Crystal  Symmetry  Theory  Largest clamped film e31f [C/m²]
monoclinic Zn4GdO(AlO3)3  Cm, no. 8  ML-r2SCAN and HSE06  0.72
tetragonal Cu2CaSnS4  I-42m, no. 121  ML-r2SCAN  0.67
orthorhombic SrHgGeTe4  Ama2, no. 40  ML-r2SCAN+rVV10 and r2SCAN  0.305
tetragonal Cs2PbSi  I-4c2, no. 120  ML-r2SCAN  0.142